# Properties predicted by machine learning for possibly hypothetical materials

## junction between InAs0.6875P0.3125 and In0.3125Ga0.6875Sb, (110) orientation, at the in-plane lattice constant of InP
ML-HSE06+SOC results
remark: this method failed a lab check
electron barrier from the first layer into the second: 0.49 eV

## Zn4Te3Se (P-43m), Mg on Zn's site
an ML model of the study of a defect (r²SCAN+rVV10, against HSE06's band edges) results
remark: further charges may be stable
defect's formation energy in mid-gap, under the growth that favours it: 0.14 eV

## Rb2Se (Pnma), Bi on Se's site
an ML model of the study of a defect (r²SCAN, against HSE06's band edges) results
remark: further charges may be stable
defect's formation energy in mid-gap, under the growth that favours it: 0.74 eV

## Nb3Te on ZnO(000-1)
ML-r²SCAN with HSE06 band edges results
remark: this method failed a lab check
electron barrier: 0.20 eV

## Pb6ZnTeO10 (C2221, no. 20), (110) surface, from the bulk band edges
ML-r2SCAN results
ionization energy: 5.42 eV

## Mo2GaSi2 (Immm, no. 71)
ML-r²SCAN, quasi-harmonic to first order results
mean linear thermal expansion at 300 K by r2SCAN: 8.1 10⁻⁶/K

## Hf6Be2BC6 (R-3m, no. 166)
ML-r2SCAN results
phonon-limited resistivity at 300 K: 16.4 μΩ cm

## Nd3GaO6 (R-3, no. 148)
ML-r²SCAN+rVV10 results
shear modulus: 51 GPa